Estimates for ideal, clean interfaces

Calculations on a Be(0001)/Si-terminated Ti$_{3}$SiC$_{2}$(0001) stack with ML-estimated r2SCAN+rVV10 (remark: this method has passed no lab check, and failed one on pairs that react) yield an interfacial work of separation of 2.56 J m⁻².
Calculations on NbRu(111) on a HgIn(01-12) substrate with ML-estimated r2SCAN+rVV10 yield an interfacial work of separation of 2.91 J m⁻².
With ML-estimated r2SCAN+rVV10, we obtain for Rh$_{2}$P(111) on a Tc(10-10) substrate an interfacial work of separation of 3.5 J m⁻².
Calculations on R-3m CsICl2(11-20) on F-43m GaAs(110) with ML-estimated r2SCAN+rVV10 yield an interfacial work of separation of 0.24 J m⁻².